Output of a DFT surrogate for known or invented materials (not calculations)

Calculations on BaSrZn4F12 (space group P-31m, no. 162) with ML-DFT-r2SCAN yield a stiffness matrix element C33 of 99 GPa. Calculations on Hf4Ga4Ni7Bi2IrRh14 (space group P4mm, no. 99) with ML-DFT-r2SCAN yield a stiffness matrix element C33 of 257 GPa.